A neutral zirconium vacancy in Zr6BS (space group P6/mmm, hexagonal) (zirconium chemical potential at its upper limit) was studied in ML-r²SCAN, where its E_form equals 2.7 eV.